Predictions of a model fitted to DFT (not simulated directly).

1. PtIn2(111) [Fm-3m] contact on CaF2(111) [Fm-3m]: ML-r2SCAN+rVV10 with HSE06 band edges (remark: this method failed a lab check) n-type Schottky barrier 3.2 eV
2. GdYS3 in Pnma: ML-r2SCAN, averaged at 300 K, over all directions avg. mh* 0.7 m0
3. a-Ta-Sr-O (cation ratio Ta:Sr = 63:37): ML-r2SCAN+rVV10 (remark: a learned potential made the glass) density 6.7 g/cm^3
4. calcium zirconium oxide (Ca2ZrO4) in Pbam, no. 55, O vacancy defect: ML-DD-RSH-CAM (remark: further charges may be stable) (+1/0) level relative to the valence band maximum 5.2 eV
5. CaLaBiN in P2/c: ML-DFT (r2SCAN) heat of formation -1.2 eV/atom
6. Ba3CrZn intermetallic in C2/m, no. 12: ML-DFT (r2SCAN) plasma frequency 1.5 eV
7. PbMgSn2O6 in Pmn21, (010) surface, from the bulk band edges: ML-hybrid DFT (HSE06) ionization potential (IP) 6.6 eV
8. barium copper aluminum antimonide (Ba4CuAlSb4) in I222, no. 23: ML-HSE06+D3 predicted bandgap energy 0.8 eV